# Properties predicted by machine learning

[ML-r2SCAN+rVV10] Ni(111)/1L WSe2 junction: work of adhesion W_adh for rigid separation = 1.07 J/m²